Estimates, from a fitted model

Columns: ML-estimated Young's modulus [GPa]; ML-estimated bulk modulus [GPa]; ML-estimated thermal conductivity κ [W/(m K)]
Hf0.05Zr0.95C0.87 = 385 210 27.5
Ti0.9Cl0.1 = 128 110 6.1
Cu2VSb (Fm-3m, #225) = 94 110 13.2
Hf2.69Ni2Sn0.31 = 184 150 10.4
Zn12Cr = 107 90 33.7
CdGaNa3Se3Te = 30.1 28 0.70
Sr2Nd3Sn2BrO10 = 145 120 1.64
Sc3ZnBi3N7 = 176 120 3.32
Ti6AlSiN4 = 312 210 7.3
Zr0.85Ta0.15C0.94 = 427 230 26.9
Cd0.99Al0.01 = 58 46 85
Sr14Mg8Ge3 = 29.3 23 0.83
Ti0.7Zr0.3N = 430 280 47.7
Gd4Co1.4Ni0.6In0.97Ge4 = 123 90 3.41
Sr3Si4P6 = 90 64 5.8
Ba3Co(CNb)3 = 86 74 2.65
Ti3BHfN = 309 190 25.5
Al0.7Ni3.3 = 208 180 48.0
RbErF4 = 57 48 2.17
Sr3Nb2H3N2 (Fm-3m) = 122 79 5.6
P0.1Nb0.9N0.98 = 401 280 13.4
Ti0.7Hf0.3Al2 = 208 110 28.6
Cs3GdF6 = 30.8 27 1.08
Li3SbO3 = 66 41 2.18